Estimates, from a fitted model

# ML-estimated bandgap [eV]; ML-estimated bulk modulus [GPa]
Rb2SnI0.7Cl5.3 = 3.0 12.5
CaBaPt2O6 = 1.7 137
Nd2CdO4 = 3.8 122
AgIn2SbSe2 = 0.65 45.7
NaErCdS3 = 3.2 48.0
In0.18Ga0.82As = 1.2 70
Na2Ga0.01Si0.99In2S6 = 3.3 25.8
InTeF (P21/c) = 1.8 31.8
La2Mg2O3S2 = 3.9 93
Mg1.97Zn0.03GeSe4 = 2.0 46.8
Gd6As2Se3O11 = 2.4 98
KTbCdSe3 = 2.4 29.5
Ga3TeSe2 = 1.8 34.7
PrAsS4 = 2.4 40.7
Hf0.4Ti1.6O4 (Pbcn) = 3.2 181
Ba11TiAs6O27Cl2 = 4.4 63
NaSmO2 = 5.4 86
Li2MnFeCl6 = 3.4 26.7
CsHoCdSe3 = 2.5 25.2
In2Si3N6 = 3.3 184
InAg(CrO4)2 (P2/c) = 1.7 70
MgB2S4 (Fd-3m) = 3.5 84
CsBi0.75In0.25Se2 = 1.2 21.0
CsPAuSe3 = 2.0 15.8